Machine-learning estimates, not calculations

- θ-Al₂O₃ (C2/m), interstitial Al neighboring Y replacing Al: ML-predicted HSE binding energy Eb for Y_{Al}⁰ + Alᵢ¹⁺ → (Y_{Al}-Alᵢ)¹⁺ (positive if bound) 0.47 eV
- zincblende Si₀.₅Ge₀.₅, Cu at an interstitial site neighboring Pt replacing Ge, an ordered alloy: ML-predicted HSE binding energy Eb for neutral pair from neutral constituents (positive if bound) 1.22 eV
- wurtzite AlN (P6₃mc), Sn replacing Al neighboring Nb replacing Al: estimated HSE binding energy Eb for Nb_{Al}²⁺ + Sn_{Al}¹⁺ → (Nb_{Al}-Sn_{Al})³⁺ (positive if bound) -1.02 eV
- 2H-MoS₂, C at an interstitial site neighboring N replacing S: ML-predicted HSE binding energy Eb for Fermi energy at the valence band edge (positive if bound) 2.78 eV
- Si-I, O at an interstitial site neighboring Cr at an interstitial site: ML-predicted HSE binding energy Eb for Crᵢ⁰ + Oᵢ⁰ → (Crᵢ-Oᵢ)⁰ (positive if bound) 0.55 eV
- h-BN (P6₃/mmc), Co at an interstitial site neighboring a B-site vacancy: estimated HSE binding energy Eb for V_{B}⁰ + Coᵢ¹⁺ → (V_{B}-Coᵢ)¹⁺ (positive if bound) 4.5 eV
- α-SnO (P4/nmm), Cd on Sn's site next to N on O's site: ML-estimated HSE binding energy Eb for neutral pair from neutral constituents (positive if bound) 0.34 eV
- 4H-CSi, interstitial C neighboring Ga replacing C: ML-estimated HSE binding energy Eb for Ga_{C}¹⁻ + Cᵢ⁰ → (Ga_{C}-Cᵢ)¹⁻ (positive if bound) 0.82 eV
- β-Ga2O3 (C2/m), Nb on Ga's site next to interstitial Ga: ML-estimated HSE binding energy Eb for Fermi energy at mid-gap (positive if bound) -1.44 eV
- zincblende InP, Se replacing P neighboring Al replacing In: ML-HSE binding energy Eb for Al_{In}⁰ + Se_{P}¹⁺ → (Al_{In}-Se_{P})¹⁺ (positive if bound) -0.05 eV
- InGaZnO4 (P2/m), Mn on In's site next to interstitial Ga, an ordered alloy: ML-predicted HSE binding energy Eb for Mn_{In}⁰ + Gaᵢ¹⁺ → (Mn_{In}-Gaᵢ)¹⁺ (positive if bound) 0.85 eV
- MgO (Fm-3m), interstitial Co next to interstitial Li: ML-estimated HSE binding energy Eb for Coᵢ³⁺ + Liᵢ¹⁺ → (Coᵢ-Liᵢ)⁴⁺ (positive if bound) -1.04 eV
- baddeleyite-type HfO₂, F replacing O neighboring As replacing O: surrogate HSE binding energy Eb for As_{O}¹⁺ + F_{O}¹⁺ → (As_{O}-F_{O})²⁺ (positive if bound) 0.17 eV
- β-Si3N4 (P63/m), B on Si's site next to a vacancy of Si: ML-estimated HSE binding energy Eb for B_{Si}¹⁻ + V_{Si}¹⁻ → (B_{Si}-V_{Si})²⁻ (positive if bound) 0.19 eV
- zinc-blende GaSb (F-43m), F on Sb's site next to Zr on Ga's site: surrogate HSE binding energy Eb for neutral pair from neutral constituents (positive if bound) 1.12 eV
- anatase TiO2 (I41/amd), Be on Ti's site next to interstitial Li: ML-estimated HSE binding energy Eb for Be_{Ti}¹⁺ + Liᵢ¹⁺ → (Be_{Ti}-Liᵢ)²⁺ (positive if bound) 0.6 eV
- alpha-quartz O₂Si, K at an interstitial site neighboring C at an interstitial site: surrogate HSE binding energy Eb for Cᵢ¹⁻ + Kᵢ¹⁺ → (Cᵢ-Kᵢ)⁰ (positive if bound) 2.11 eV
- ordered Hf₀.₅Zr₀.₅O₂ (Pc), Te replacing O neighboring Ga replacing Hf, an ordered alloy: ML-estimated HSE binding energy Eb for Ga_{Hf}¹⁻ + Te_{O}⁰ → (Ga_{Hf}-Te_{O})¹⁻ (positive if bound) 1.29 eV
- cubic diamond (C), substitutional Ga neighboring substitutional Al: estimated HSE binding energy Eb for Al_{C}¹⁻ + Ga_{C}⁰ → (Al_{C}-Ga_{C})¹⁻ (positive if bound) 0.19 eV
- HfO₄Si (I4₁/amd), Fe replacing Si neighboring Al replacing Hf: ML-estimated HSE binding energy Eb for Al_{Hf}¹⁻ + Fe_{Si}²⁻ → (Al_{Hf}-Fe_{Si})³⁻ (positive if bound) -0.3 eV
- tetragonal O₃SrTi (I4/mcm), P replacing Sr neighboring Hf replacing Sr: estimated HSE binding energy Eb for Hf_{Sr}²⁺ + P_{Sr}¹⁺ → (Hf_{Sr}-P_{Sr})³⁺ (positive if bound) 0.37 eV
- wurtzite GaN, Mn replacing Ga neighboring Fe replacing Ga: ML-predicted HSE binding energy Eb for Fe_{Ga}⁰ + Mn_{Ga}⁰ → (Fe_{Ga}-Mn_{Ga})⁰ (positive if bound) 0.22 eV
- diamond-cubic Ge (Fd3̄m), Cr at an interstitial site neighboring substitutional Ga: estimated HSE binding energy Eb for Ga_{Ge}¹⁻ + Crᵢ²⁺ → (Ga_{Ge}-Crᵢ)¹⁺ (positive if bound) 0.81 eV